Neural-network predictions for real and hypothetical materials (not simulated directly):

With ML-r²SCAN+rVV10, we obtain for melt-quenched amorphous germanium-arsenic-selenium-sulfur (18 at.% Ge, 12 at.% As, 64 at.% Se and 6 at.% S) (remark: a learned potential made the glass) a ρ of 4.1 g/cc.
With ML-r²SCAN+rVV10, we obtain for melt-quenched amorphous Ti20.7La8.5Nb4.8O66 (remark: a learned potential made the glass) a ρ of 4.8 g/cc.
With ML-r²SCAN+rVV10, we obtain for melt-quenched amorphous Si21.1B12.7P1.4O64.8 (remark: a learned potential made the glass) a ρ of 2.1 g/cc.
Calculations on melt-quenched amorphous Hf25La14.3Al1.6O29.5N29.5 with ML-r²SCAN+rVV10 (remark: a learned potential made the glass) yield a ρ of 8.2 g/cc.